# Neural-network predictions for materials that may not exist (not first-principles results)

| compound | method | remark | unrelaxed work of separation [J/m2] |
|---|---|---|---|
| BiCu/a-Al2O3 interface | ML-r2SCAN | a learned potential made the glass | 0.17 |
| crystalline Ti3Sr on amorphous HfO2 | ML-r2SCAN | a learned potential made the glass | 3.66 |